# Approximate values from a learned model for real and hypothetical materials

Calculations on the (010) surface of InMn3 [Cmcm] with ML-vdW-DF-cx yield a specific surface energy of 1.51 J/m2.
With ML-r2SCAN, we obtain for the (11-20) facet of Ba<sub>3</sub>GeO [R-3] a specific surface energy of 0.46 J/m2.